Crystal  Space group  System  Method  Remark  Result
orthorhombic CaZn2S3  Imm2, No. 44  interstitial H (H_i), in the growth regime where the defect forms most readily  ML-r2SCAN with HSE06 band edges  further charges may be stable  formation energy ΔEf with the Fermi level at the center of the bandgap 1.42 eV
Pb2NbO2(SeO3)2F  P21  Pb on Nb's site, in the growth that favours it most  ML-r2SCAN with HSE06 band edges  further charges may be stable  formation energy ΔEf with the Fermi level at the center of the bandgap 1.54 eV
orthorhombic phosphorus(V) oxide  Pnma, No. 62  N substituting for O (NO), in the growth regime where the defect forms most readily  ML-r2SCAN+rVV10 with HSE06 band edges  further charges may be stable  formation energy ΔEf with the Fermi level at the center of the bandgap 0.90 eV
cubic carbon  Fd-3m, No. 227  substitutional Tl (TlC)  an ML model of the study of a defect (r2SCAN, against HSE06's band edges)  further charges may be stable  defect formation energy at mid-gap under the most favorable growth conditions 8.67 eV
Cu2Ga2Se3S  C2  Mg on Ga's site, in the growth that favours it most  ML-r2SCAN+rVV10 with HSE06 band edges  further charges may be stable  formation energy ΔEf with the Fermi level at the center of the bandgap 0.20 eV
rhombohedral Cd4TeSe3  R3m, No. 160  Te-on-Se antisite (TeSe), in the growth regime where the defect forms most readily  ML-r2SCAN+rVV10 with HSE06 band edges  further charges may be stable  formation energy ΔEf with the Fermi level at the center of the bandgap -0.05 eV
monoclinic Ag2Al2TeS3  C2, No. 5  Te-on-Al antisite (TeAl), in the growth regime where the defect forms most readily  ML-r2SCAN with HSE06 band edges  further charges may be stable  formation energy ΔEf with the Fermi level at the center of the bandgap 2.48 eV
Sr2BN2F  Pnma  F on N's site, in the growth that favours it most  ML-r2SCAN with HSE06 band edges  further charges may be stable  formation energy ΔEf with the Fermi level at the center of the bandgap 1.47 eV
Al2O3  R-3c  Co on Al's site, in the growth that favours it most  ML-r2SCAN with HSE06 band edges  further charges may be stable  formation energy ΔEf with the Fermi level at the center of the bandgap 0.35 eV
Be7CaTi8O24  I4mm  Nb on Ti's site  an ML model of the study of a defect (r2SCAN, against HSE06's band edges, with one trapped carrier's self-interaction removed)  further charges may be stable  defect formation energy at mid-gap under the most favorable growth conditions -0.63 eV
orthorhombic Ba2Ti5N8  Pmn2_1, No. 31  interstitial Ti (Ti_i), in the growth regime where the defect forms most readily  ML-r2SCAN with HSE06 band edges  further charges may be stable  formation energy ΔEf with the Fermi level at the center of the bandgap 0.32 eV
rhombohedral Sr2Si7O16  R-3, No. 148  Li substituting for Sr (LiSr), in the growth regime where the defect forms most readily  ML-r2SCAN with HSE06 band edges  further charges may be stable  formation energy ΔEf with the Fermi level at the center of the bandgap 0.14 eV